Predictions of a model fitted to DFT for possibly hypothetical materials (not calculations):

With ML-r2SCAN+U and HSE06, we obtain for Li2CuVO4 (space group I-42m) a position of the strongest infrared absorption band of 760 cm^-1.
Calculations on YCuTeS (space group P21/c) with ML-r2SCAN yield a position of the strongest infrared absorption band of 238 cm^-1.
Calculations on silver vanadium oxide (Ag2V4O11) (space group C2/m, no. 12) with ML-r2SCAN yield a position of the strongest infrared absorption band of 517 cm^-1.
With ML-r2SCAN, we obtain for Ca2Mn(PO4)2 (space group C2/m, no. 12) a position of the strongest infrared absorption band of 1016 cm^-1.
With ML-r2SCAN+rVV10 and r2SCAN, we obtain for Ca8Sc2Te3O20 (space group Aem2, no. 39) a position of the strongest infrared absorption band of 436 cm^-1.
Calculations on trisodium trithioarsenite (Na3AsS3) (space group P2_13, no. 198) with ML-r2SCAN yield a position of the strongest infrared absorption band of 311 cm^-1.
Calculations on NiGeF6 (space group R-3) with ML-r2SCAN+U and HSE06 yield a position of the strongest infrared absorption band of 563 cm^-1.
Calculations on LiBTe2 (space group I-42d, no. 122) with ML-r2SCAN+rVV10 and r2SCAN yield a position of the strongest infrared absorption band of 497 cm^-1.